Estimated by a model fitted to DFT

Compound  Symmetry  System  Functional  Remark  Result
Si  Fd-3m  Sn migration by the vacancy mechanism, diamond-cubic, on Si's site, paired with a vacancy of Si, charge -2  ML-predicted r2SCAN meta-GGA  -  migration barrier 1.57 eV
4H-carborundum  -  complex formed by a Ga dopant on a C site and an interstitial Co atom  estimated HSE06 hybrid DFT  shallow levels aren't counted  E(2+/+) - E_VBM 0.56 eV
hexagonal La2O3  P-3m1  Mg on La's site next to interstitial H  ML-predicted HSE06 hybrid DFT  shallow levels aren't counted  E(+/0) - E_VBM 0.67 eV
wurtzite gallium mononitride  -  complex formed by a Fe dopant on a Ga site and a P dopant on a Ga site  ML-estimated HSE06 hybrid DFT  -  pair binding energy for Fe_{Ga}⁻ + P_{Ga}²⁺ -> (Fe_{Ga}-P_{Ga})⁺ (energy released on pairing) 1.17 eV
bixbyite indium sesquioxide  -  In-vacancy-assisted migration of In-site Cu, net charge -4  surrogate r2SCAN meta-GGA  -  migration barrier 1.93 eV
cubic gallium monophosphide  -  complex formed by a Re dopant on a Ga site and an interstitial Na atom  ML-predicted HSE06 hybrid DFT  -  pair binding energy for Fermi level at the conduction band minimum (energy released on pairing) 0.59 eV
ferroelectric orthorhombic hafnium dioxide  -  complex formed by a Sc dopant on a Hf site and an interstitial Mn atom  surrogate HSE06 hybrid DFT  shallow levels aren't counted  E_CBM - E(-/2-) 1.3 eV
Si3N4  P63/m  Zn migration by the interstitial mechanism, β-phase, charge +1  estimated r2SCAN meta-GGA  -  migration barrier 0.12 eV
bulk 2H-tungsten(IV) sulfide  -  Moᵢ diffusion, doubly positive  ML-r2SCAN meta-GGA  -  migration barrier 1.2 eV
β-gallia  -  complex formed by a native O interstitial and an interstitial vanadium atom  ML-estimated HSE06 hybrid DFT  shallow levels aren't counted  E(3+/+) - E_VBM 1.71 eV
indium gallium zinc oxide (InGaZnO₄)  P2/m  complex formed by a B dopant on an In site and a Hf dopant on an In site, ordered alloy structure  ML-HSE06 hybrid DFT  -  pair binding energy for B_{In}⁺ + Hf_{In}⁺ -> (B_{In}-Hf_{In})²⁺ (energy released on pairing) 0.01 eV
rutile TiO2  P42/mnm  Nb on Ti's site next to interstitial Cu  ML-estimated HSE06 hybrid DFT  shallow levels aren't counted  E(4+/3+) - E_VBM 0.26 eV